A fitted model's guesses for known or invented materials (not calculations):

| Formula | Space group | Functional | ε(0) |
|---|---|---|---|
| KH2VO4·2H2O | #19 | ML-r²SCAN | 6.17 |